Neural-network predictions (not calculations)

formula & symmetry & functional & mean linear CTE at 300 K [×10⁻⁶ K⁻¹] \\
\hline
HfN$_{4}$Ti$_{3}$ & #221 & ML-r2SCAN & 8 \\
GeLa$_{6}$Sn & #123 & ML-r2SCAN & 13 \\